Machine-learning estimates, not calculations

| Formula | Symmetry | System | Method | Remark | Result |
|---|---|---|---|---|---|
| 4H-SiC | P63mc | complex of a nitrogen atom occupying a carbon site and a Be_i interstitial | surrogate HSE06 | - | complex binding energy for total charge 0 0.42 eV |
| ferroelectric orthorhombic HfO2 | - | nearest-neighbour pair of Fe at a site normally held by Hf and C on the O sublattice | estimated HSE06 | shallow levels aren't counted | 0/-1 ionization level above the VBM 3.65 eV |
| monoclinic ZrO2 | - | vacancy on the Zr sublattice adjacent to Al substituting for Zr | surrogate HSE06 | shallow levels aren't counted | CBM-referenced depth of ε(-3/-5) 2.9 eV |